These calculated values have been blurred a little, so none is exact

HfO2 (Pca21), F on O's site next to interstitial H by approximate HSE06 => pairing energy (> 0 is attractive) for F_O^+1 + H_i^+1 → (F_O-H_i)^+2 -0.31 eV
corundum Al2O3, zirconium diffusing interstitially, doubly positive by approximate r2SCAN => Em along [0 0 1] 2.6 eV